Li₂V₂SeS₃ (P3m1), at 300 kelvin / ML-r2SCAN+rVV10 / phonon thermal conductivity of the isotopically pure crystal: 6.0 W/m-K
La₆Nb₅Bi₉O₃₅ (R3), at 300 kelvin / ML-r2SCAN / phonon thermal conductivity of the isotopically pure crystal: 1.02 W/m-K
K₄NiAs₄Au (Cmcm), at 300 kelvin / ML-r2SCAN+rVV10 / phonon thermal conductivity of the isotopically pure crystal: 0.73 W/m-K
Mn₄Be₃SnGe₂SeO₁₂ (P-1), at 300 kelvin / ML-r2SCAN+U / phonon thermal conductivity of the isotopically pure crystal: 6.4 W/m-K
Mg₁₄CdZnSe₁₆ (Pmmm), at 300 kelvin / ML-r2SCAN / phonon thermal conductivity of the isotopically pure crystal: 4.3 W/m-K
Mg₃Zn₉S₄O₁₂ (Cmmm), at 300 kelvin / ML-r2SCAN+U / phonon thermal conductivity of the isotopically pure crystal: 7.8 W/m-K
ordered Mg₀.₅Zn₀.₅S (I-42d), at 300 kelvin / ML-r2SCAN / phonon thermal conductivity of the isotopically pure crystal: 15.7 W/m-K
Y₂GeTe₄ (R-3m), temperature: 300 / ML-r2SCAN+rVV10 / κ_L (avg., isotopically pure, 300 K, r2SCAN-BTE): 1.73 W/m-K
K₂CdNb₆Cl₁₈ (R-3), at 300 kelvin / ML-r2SCAN+U / phonon thermal conductivity of the isotopically pure crystal: 0.67 W/m-K
Nd2Zr2O7 (P21/c) / ML-r2SCAN / κ_L (avg., isotopically pure, 300 K, r2SCAN-BTE): 1.86 W/m-K
Co₃MnS₄ (P-43m), at 300 kelvin / ML-r2SCAN / phonon thermal conductivity of the isotopically pure crystal: 11.2 W/m-K
Ca₃(BO₃)As (P6₃/mmc) / ML-r2SCAN+rVV10 / κ_L (avg., isotopically pure, 300 K, r2SCAN-BTE): 3.5 W/m-K
Tl₂WO₆ (Pbcn), at 300 kelvin / ML-r2SCAN / phonon thermal conductivity of the isotopically pure crystal: 2.58 W/m-K
lanthanum orthophosphate (LaPO₄) (P2/c), at 300 kelvin / ML-r2SCAN / phonon thermal conductivity of the isotopically pure crystal: 4.8 W/m-K
Cu₃Cr₂IrO₆ (C2/m), at 300 kelvin / ML-r2SCAN / phonon thermal conductivity of the isotopically pure crystal: 41 W/m-K
IrAsSe (P21), at 300 K / ML-r2SCAN+rVV10 / phonon thermal conductivity of the isotopically pure crystal: 27.2 W/m-K
BiScN₄ (P2/c), at 300 kelvin / ML-r2SCAN / phonon thermal conductivity of the isotopically pure crystal: 3.9 W/m-K
In4As16S4O55 (P-1), at 300 K / ML-r2SCAN / phonon thermal conductivity of the isotopically pure crystal: 2.89 W/m-K
Cs2NaP3O9 (C2), temperature: 300 / ML-r2SCAN / κ_L (avg., isotopically pure, 300 K, r2SCAN-BTE): 0.65 W/m-K
TiGaTeO₆ (C2/c), at 300 kelvin / ML-r2SCAN+U / phonon thermal conductivity of the isotopically pure crystal: 6.1 W/m-K
yttrium oxyorthogermanate (Y₂GeO₅) (Pmma), at 300 kelvin / ML-r2SCAN / phonon thermal conductivity of the isotopically pure crystal: 8.4 W/m-K
Na₂HgPdF₆ (P1), at 300 kelvin / ML-r2SCAN / phonon thermal conductivity of the isotopically pure crystal: 1.27 W/m-K
AgCu₂F₅ (P2₁/m), at 300 kelvin / ML-r2SCAN+U+rVV10 / phonon thermal conductivity of the isotopically pure crystal: 1.39 W/m-K
CoNiPt2O6 (Cmmm), at 300 K / ML-r2SCAN+U / phonon thermal conductivity of the isotopically pure crystal: 28.3 W/m-K